Task: estimate the ML-DFT (r2SCAN) result for a neutral Ce monovacancy (V_Ce) in Ce2Fe12Se7 in P-6 (Ce-rich chemical potentials).
Answer: formation energy 2.94 eV

Q: What does ML-r2SCAN+rVV10 give for a neutral Sb monovacancy (V_Sb) in ScNbCo2Sb2 in Pmn2_1 (Sb-rich chemical potentials)?
A: The formation energy is 5.38 eV.

Task: estimate the ML-DFT (r2SCAN) result for a neutral Ir monovacancy (V_Ir) in calcium iridate (CaIrO3) in C222_1 (Ir-rich chemical potentials).
Answer: formation energy 1.43 eV

Task: estimate the ML-DFT (r2SCAN) result for a neutral Tl monovacancy (V_Tl) in Tl3Sn in Pnma (Tl-rich chemical potentials).
Answer: formation energy 0.47 eV

Q: What does ML-DFT (r2SCAN) give for a neutral Sr monovacancy (V_Sr) in Sr5MgO6 in I4/mmm (Sr-rich chemical potentials)?
A: The formation energy is 7.28 eV.

Q: What does ML-DFT (r2SCAN) give for a neutral O monovacancy (V_O) in CuZnW2O8 in P1 (O-rich chemical potentials)?
A: The formation energy is 3.15 eV.

Task: estimate the ML-r2SCAN+rVV10 result for a neutral Se monovacancy (V_Se) in Sr3Ge4Se in I4/mcm (Se-rich chemical potentials).
Answer: formation energy 4.64 eV

Task: estimate the ML-DFT (r2SCAN) result for a neutral Cu monovacancy (V_Cu) in CuCd2SbS4 in I-42m (Cu-rich chemical potentials).
Answer: formation energy 0.57 eV

Task: estimate the ML-DFT (r2SCAN) result for a neutral O vacancy in Bi2O3(SeO4) in P1 (O-rich).
Answer: formation energy 0.01 eV

Q: What does ML-r2SCAN+rVV10 give for a neutral Ag vacancy in AgS2 in C2/m (Ag-rich)?
A: The formation energy is 0.54 eV.

Task: estimate the ML-DFT (r2SCAN) result for a neutral O vacancy in Cu4Re3W7O21 in P21/c (O-rich).
Answer: formation energy 4.03 eV

Q: What does ML-DFT (r2SCAN) give for a neutral S vacancy in Zn8Al8BiAs7S8 in Cm (S-rich)?
A: The formation energy is 3.98 eV.

Task: estimate the ML-DFT (r2SCAN) result for a neutral Sr monovacancy (V_Sr) in strontium titanate (SrTiO3) in Amm2 (Sr-rich chemical potentials).
Answer: formation energy 9.55 eV

Q: What does ML-DFT (r2SCAN) give for a neutral Ir monovacancy (V_Ir) in Ir2Al3 in P-3m1 (Ir-rich chemical potentials)?
A: The formation energy is 2.09 eV.

Q: What does ML-r2SCAN+rVV10 give for a neutral Ta vacancy in TaO(AsO4) in C2/c (Ta-rich)?
A: The formation energy is 16.19 eV.

Q: What does ML-DFT (r2SCAN) give for a neutral Ba monovacancy (V_Ba) in Ba3Mg2Zn3 in Cmcm (Ba-rich chemical potentials)?
A: The formation energy is 1.52 eV.

Task: estimate the ML-DFT (r2SCAN) result for a neutral Ag vacancy in Ba3AgGa in C2/m (Ag-rich).
Answer: formation energy 0.44 eV

Q: What does ML-r2SCAN+rVV10 give for a neutral Sc vacancy in ScTa2S6 in C2/m (Sc-rich)?
A: The formation energy is 5.98 eV.

Q: What does ML-r2SCAN+U give for a neutral V vacancy in HfVO4 in C2/m (V-rich)?
A: The formation energy is 7.83 eV.

Q: What does ML-DFT (r2SCAN) give for a neutral Mn monovacancy (V_Mn) in Ba3MnMo2O9 in C2 (Mn-rich chemical potentials)?
A: The formation energy is 2.07 eV.

Task: estimate the ML-DFT (r2SCAN) result for a neutral Ga monovacancy (V_Ga) in MgPd3Ga2 in P2_12_12_1 (Ga-rich chemical potentials).
Answer: formation energy 1.47 eV

Task: estimate the ML-DFT (r2SCAN) result for a neutral O monovacancy (V_O) in RbNa3(O2)4 in I4/mmm (O-rich chemical potentials).
Answer: formation energy 0.23 eV

Task: estimate the ML-DFT (r2SCAN) result for a neutral N vacancy in ScTi4N5 in R-3m (N-rich).
Answer: formation energy 3.14 eV

Q: What does ML-DFT (r2SCAN) give for a neutral Mg monovacancy (V_Mg) in Sc4Mg7Ge6 in C2/m (Mg-rich chemical potentials)?
A: The formation energy is 0.10 eV.

Q: What does ML-DFT (r2SCAN) give for a neutral N monovacancy (V_N) in Sc5BN4 in I4/m (N-rich chemical potentials)?
A: The formation energy is 4.21 eV.

Task: estimate the ML-r2SCAN+rVV10 result for a neutral Te monovacancy (V_Te) in Mg2Zn10Hg3Te15 in Cc (Te-rich chemical potentials).
Answer: formation energy 2.06 eV

Task: estimate the ML-DFT (PBEsol) result for a neutral N monovacancy (V_N) in Cr2Re7N14 in C222_1 (N-rich chemical potentials).
Answer: formation energy 1.09 eV

Task: estimate the ML-DFT (r2SCAN) result for a neutral O monovacancy (V_O) in BaTiGeSi2O9 in Ama2 (O-rich chemical potentials).
Answer: formation energy 3.95 eV

Q: What does ML-r2SCAN+rVV10 give for a neutral Al vacancy in Al2SbAs in I-42d (Al-rich)?
A: The formation energy is 3.66 eV.

Task: estimate the ML-r2SCAN+rVV10 result for a neutral Se monovacancy (V_Se) in Sr4SiTeSe in Cc (Se-rich chemical potentials).
Answer: formation energy 4.96 eV

Task: estimate the ML-DFT (r2SCAN) result for a neutral Au monovacancy (V_Au) in CrAuGe in Fddd (Au-rich chemical potentials).
Answer: formation energy 0.62 eV

Q: What does ML-DFT (r2SCAN) give for a neutral Ga vacancy in LaGaO3 in Pcca (Ga-rich)?
A: The formation energy is 8.24 eV.